Crystal & Method & Remark & Schottky barrier Φn [eV] \\
\hline
Cmcm Hf3AlN(001) on Pnma TaVO5(100), fit 2 & ML-r²SCAN+rVV10 with HSE06 band edges & this method failed a lab check & -0.01 \\
R3m NiS(10-11) on F-43m AlAs(110) & ML-r²SCAN+rVV10 with HSE06 band edges & this method failed a lab check & 1.07 \\
hexagonal tungsten mononitride (0001) on cubic cadmium selenide (111)A & ML-r²SCAN+rVV10 with HSE06 band edges & this method failed a lab check & 0.00 \\
hexagonal thallium(10-11) on hexagonal molybdenum diselenide (0001) & ML-r²SCAN+rVV10 with HSE06 band edges & this method failed a lab check & 0.36 \\